compound; symmetry; system; theory; remark; result
monoclinic B2Fe6Ge; C2/m; (1 0 0) surface; ML-DFT (r2SCAN); -; work function Φ 4.42 eV
NdMg2(111) contact to SnSb2Te4(0001); -; -; ML-r2SCAN+rVV10 with HSE06 band edges; "this method failed a lab check; 4f levels left out"; ΦBn -0.08 eV
rhombohedral Dy4S3; R-3m; -; ML-DFT (r2SCAN); -; unscreened plasma frequency ωp from the r²SCAN functional 2.65 eV
TiAl(101) on Si2N2O(010) (sinoite structure); -; -; ML-r2SCAN+rVV10 with HSE06 band edges; -; ΦBn 3.63 eV
BaSiN2(010) on top of Ag(111); -; -; ML-r2SCAN+rVV10; this method failed a lab check; work per unit area to separate the interface into two free surfaces 0.65 J m-2
monoclinic InLu7NbO18Zn7; C2; (1 1 0) surface, from the bulk band edges; ML-hybrid DFT (HSE06); -; VBM depth below vacuum 3.85 eV
ZrPt/amorphous SiO2 interface; -; -; ML-DFT (r2SCAN); "a learned potential made the glass; this method failed a lab check"; EWF 3.73 eV
tetragonal Al5Ga4MnTa10; I4/m; (1 3 2) surface; ML-DFT (r2SCAN); -; C adsorption energy (r2SCAN) 0.84 eV